Au3Ni2VHf10N3 (I-4m2)
functional: ML-DFT (r2SCAN)
cohesive energy: 6.35 eV/atom

Mg3MnTe4 (C2/m), at 300 K
functional: ML-r2SCAN+rVV10
median free path (heat carriers): 31.9 nm

Hf2Tl2BS2 (R-3m)
functional: ML-DFT (r2SCAN)
formation energy with spin-orbit coupling: -0.95 eV/atom

Au2Gd3 (C2/m)
functional: ML-DFT (r2SCAN)
elastic constant (C11): 88 GPa

Ta2Al5Ge5 (P2/c)
functional: ML-DFT (r2SCAN)
rms Fermi velocity: 4.32 ×10⁵ m/s

W2Ag6Cd4Ta3 (P4bm)
functional: ML-DFT (r2SCAN)
resistivity times mean free path: 15.5 ×10⁻¹⁶ Ω m²

CoRb16Gd7O32 (C2)
functional: ML-r2SCAN+U
largest atomic moment: 6.7 μB

Mn2AsO4Cl (Pna21)
functional: ML-r2SCAN+U and HSE06
elastic constant (C13): 54 GPa